Neural-network predictions (not simulated directly):

We ran ML-r2SCAN+rVV10 on ruthenium diarsenide (Pnnm) and found that its density is 8.36 g/cm³.
When HgRb6S4 (P63mc) is calculated with ML-r2SCAN+rVV10 and r2SCAN, the mean longitudinal polar phonon is 24.5 meV.
When Hf2Pd3RhCa2 (P3m1) is calculated with ML-r²SCAN, the Debye temperature is 238 K.
We ran ML-r2SCAN+rVV10 on tetragonal Sr2ZnN2(001) deposited on PdGeO4(112) (I41/a) and found that its interface dipole is -4.54 eV.